Fm-3m Al(100) on P213 ZrOS(110); ML-r2SCAN+rVV10 (remark: this method failed a lab check); work of separation 1.02 J/m²
Fm-3m Ir(110) on R-3m LaCuO2(01-12); ML-r2SCAN+rVV10 (remark: this method failed a lab check); work of separation 1.99 J/m²
TeO2(101)/AlGaAs2(100) [zincblende (110)]; ML-r2SCAN+rVV10 (remark: this method failed a lab check); work of separation 1.01 J/m²
Li(111)/tetragonal YSi2(103), coincidence cell 4; ML-r2SCAN+rVV10 (remark: this method failed a lab check); work of separation 1.58 J/m²